Surrogate-model predictions

MgS(100)/cubic HfO2(110) interface by ML-predicted r²SCAN+rVV10 → work of separation 0.97 J/m²
PtAl(111)/A15 W(100) interface by ML-predicted r²SCAN+rVV10 → work of separation 4.78 J/m²
Tl(10-11)/HfSi(001) interface by ML-predicted r²SCAN+rVV10 → work of separation 1.42 J/m²
HfSe3(10-1)/Na2O(111) interface by ML-predicted r²SCAN+rVV10 → work of separation 0.52 J/m²
Fm-3m PtIn2(111) on Fd-3m Ge(111) by ML-predicted r²SCAN+rVV10 (remark: this method failed a lab check: work of separation) → work of separation 1.66 J/m²
IrGe4(0001)/LiO(0001) interface by ML-predicted r²SCAN+rVV10 (remark: this method failed a lab check: work of separation) → work of separation 2.03 J/m²
P4/mmm TiAlN2(110) [rock salt (100)] on Fm-3m ErAs(100) by ML-predicted r²SCAN+rVV10 → work of separation 1.61 J/m²
ZrRh3(110)/NiS(10-11) interface by ML-predicted r²SCAN+rVV10 → work of separation 2.95 J/m²
Zr5Si3(10-10)/WSe2(0001) interface by ML-predicted r²SCAN+rVV10 (remark: this method failed a lab check: work of separation) → work of separation 1.47 J/m²
SrRuO3(010)/KZnF3(100) interface by ML-predicted r²SCAN+rVV10 (remark: this method failed a lab check: work of separation) → work of separation 2.16 J/m²
Nb(110)/MgSe2(110) interface by ML-predicted r²SCAN+rVV10 (remark: this method failed a lab check: work of separation) → work of separation 3.42 J/m²
InBi(001)/ScGe(001) interface by ML-predicted r²SCAN+rVV10 → work of separation 0.89 J/m²